Estimates, from a fitted model

Columns: ML-estimated formation enthalpy [eV atom⁻¹]; ML-estimated volume per atom [Å³]; ML-estimated highest phonon frequency [cm^-1]
PrNdO₃: -3.73 15.6 540
MnCaHf₂O₆: -3.39 12.2 750
Nd0.92La0.08CoO2.985 (Pnma): -2.59 10.9 670
FeVF6 (R-3): -2.81 12.9 640
ZnH₈TeO₈: -1.14 9.0 3000
Ag₂BeO₂: -1.23 12.5 840
Sn₀.₁₁Ca₀.₈₉Se: -2.04 26 220
CuAs₃: -0.03 21 270
Al₀.₄Zr₀.₄H₃.₆: -0.12 9.1 2100
NF₅: -0.68 13.4 1600
BaGa₁₂S₁₉: -1.10 22 420
Fe₄Mn₂Si₅: -0.37 11.6 480
GaS₃: -0.60 23 480
Tl₅GaSe₄ (Pbca, no. 61): -0.44 29 210
InCl₃: -1.40 27 310
Lu₂Ge₅O₁₃: -2.50 11.5 900
CaHfF₆: -4.10 18.4 630
CaPd: -0.66 22 160
K₂HfCl₆: -2.27 28 330
Cs2Se (Fm-3m): -1.31 46 95
Ho₄IrNi: -0.56 23 190
NaCd: -0.09 26 160
Mg₂Fe: 0.03 18.0 310
SmW₁₃: 0.05 16.7 280
Ir(SO₄)₂: -1.16 12.9 1300
Be₂Pt₃C₄: 0.12 11.1 1400
Mn₇Al₃: -0.23 13.1 350
Cs2KLaCl6: -2.47 37 260
CeGeO₄: -2.84 12.7 760
MgH₂I₂O: -1.21 22 2200
MgAu2: -0.43 17.2 210
TaFeHg₃S₇: -0.54 22 420